ML estimates for real and hypothetical materials (not simulated directly):

## YIn3O6 (Ia-3, #206), N_O center
ML-r2SCAN with HSE06 band edges results
remark: further charges may be stable
ε(0/1-) − Ev: 2.04 eV

## Zn2GeSe4 (Pnma, #62), Ge_i center
ML-r2SCAN with HSE06 band edges results
remark: further charges may be stable
ε(0/1-) − Ev: 1.85 eV

## YScSe3 (C2/m), Br on Se's site
ML-r2SCAN+rVV10 with HSE06 band edges results
remark: further charges may be stable
ε(0/1-) − Ev: 1.85 eV

## PrSbO4 (I41/amd, #141), Sb_i center
ML-r2SCAN with HSE06 band edges results
remark: further charges may be stable; 4f levels left out
ε(0/1-) − Ev: 3.76 eV

## Ta2Al14Ag14Te3Se21O7 (P-1, #2), V_Al center
ML-HSE06 results
remark: further charges may be stable
ε(0/1-) − Ev: 0.29 eV

## Cu2CdSnSe2S2 (C2, #5), Li_Cd center
ML-HSE06 results
remark: further charges may be stable
ε(0/1-) − Ev: 0.05 eV

## AgMgInTe3 (Cm, #8), Sb_Te center
ML-DD-RSH-CAM results
remark: further charges may be stable
ε(0/1-) − Ev: 0.49 eV

## Cu2CdSnSe3S (Cm), N on S's site
ML-r2SCAN with HSE06 band edges results
remark: further charges may be stable
ε(0/1-) − Ev: 0.05 eV

## Mg2HfO4 (P4122, #91), H_i center
ML-HSE06 results
remark: further charges may be stable
ε(0/1-) − Ev: 4.54 eV

## ordered Cd0.5Zn0.5Te (R3m, #160), Al_Te center
ML-r2SCAN+rVV10 with HSE06 band edges results
remark: further charges may be stable
ε(0/1-) − Ev: 0.78 eV

## ordered MgSe0.2S0.8 (I4/mmm, #139), As_S center
ML-HSE06 results
remark: further charges may be stable
ε(0/1-) − Ev: 1.13 eV

## Cu2MgSiSeS3 (Cm, #8), N_Se center
ML-DD-RSH-CAM results
remark: further charges may be stable
ε(0/1-) − Ev: 1.33 eV